Properties predicted by machine learning (not simulated directly)

At the ML-r²SCAN+rVV10 level, F4̄3m ScPdSb(110)/Pn3̄m SiC₂N₄(100) (remark: this method failed a lab check) shows a W_sep of 1.35 J/m^2.
At the ML-r²SCAN with HSE06 band edges level, interstitial Mg in Ba2B4Se13 [P21/c] (in the growth that favours it most) (remark: further charges may be stable) shows an energy of defect formation with the Fermi level at the gap centre of 2.15 eV.
According to ML-r²SCAN+rVV10, I4/mmm Hf₃Te₂(001)/C2/m Lu₂Si₂O₇(110) (remark: this method failed a lab check) has a W_sep of 0.39 J/m^2.
At the ML-r²SCAN+rVV10 level, the (111) facet of As₂In₂Th [C2/m, monoclinic] shows a work function Φ of 3.86 eV.